Machine-learning estimates, not calculations

surrogate r2SCAN run on Si (Fd-3m), La interstitial in the +1 charge state, diamond-cubic finished: energy barrier for diffusion (excluding formation) = 1.33 eV
ML-r2SCAN run on TaC (Fm-3m), C-site Zn with an adjacent C vacancy, rock-salt finished: migration barrier = 4.04 eV
estimated r2SCAN run on HfO2, interstitial Ti atoms carrying total charge 0, monoclinic finished: diffusion barrier = 2.61 eV
ML-estimated r2SCAN run on monoclinic ZrO2, Ni(i) [+1] finished: kinetic barrier to long-range diffusion = 2.4 eV
estimated r2SCAN run on Y2O3 (Ia-3), Co_i, q = -1, bixbyite finished: activation energy for migration = 1.27 eV
estimated HSE06 run on SiC (P63mc), interstitial S diffusion, 4H, charge +1 finished: migration energy = 1.98 eV
ML-predicted r2SCAN run on BAs (F-43m), migration of interstitial Si, zinc-blende, charge +2 finished: migration enthalpy = 1.57 eV
ML-estimated r2SCAN run on fcc Rh, Li_Rh–V_Rh complex finished: migration barrier = 1.5 eV
ML-r2SCAN run on CdTe (F-43m), -2 state of Ba substituting Cd and migrating via a Cd vacancy, zinc-blende finished: migration energy = 1.59 eV
ML-r2SCAN run on AlAs (F-43m), La migration by the interstitial mechanism, zinc-blende, charge +3 finished: hopping barrier for long-range diffusion = 1.47 eV
ML-HSE06 run on ZnO, +1 state of Zn-site Mn with an adjacent Zn vacancy, wurtzite finished: migration enthalpy = 1.53 eV
surrogate r2SCAN run on SnO2, diffusing Mo interstitials [+6], rutile finished: rate-limiting migration barrier = 1.3 eV
ML-estimated r2SCAN run on SnO (P4/nmm), Hf_i, q = +4, tetragonal finished: migration enthalpy = 1.38 eV
ML-r2SCAN run on Cu2O, +3 state of interstitial B atoms, cuprite finished: rate-limiting migration barrier = 0.85 eV
ML-HSE06 run on wurtzite BeO, diffusing As interstitials [+5] finished: energy barrier for diffusion (excluding formation) = 3.43 eV
ML-r2SCAN run on bixbyite In2O3, Na_In bound to a nearest-neighbour In vacancy, q = -5 finished: migration barrier = 1.94 eV
ML-predicted HSE06 run on Y3Al5O12, 0 state of interstitial Ru, garnet finished: diffusion barrier = 1.15 eV
surrogate HSE06 run on Ge (Fd-3m), titanium migration by the interstitial mechanism, diamond-cubic, charge 0 finished: energy barrier for diffusion (excluding formation) = 1.44 eV
ML-estimated r2SCAN run on CaF2 (Fm-3m), Te migration by the vacancy mechanism, fluorite-type, on F's site, paired with a vacancy of F, charge +2 finished: activation energy for migration = 2.28 eV
ML-predicted r2SCAN run on Pt (Fm-3m), Co_Pt with a neighbouring V_Pt, fcc finished: activation energy for migration = 1.27 eV
ML-HSE06 run on GaSb, Zr on Ga moving with a neighbouring V_Ga [-2], zinc-blende finished: migration enthalpy = 1.99 eV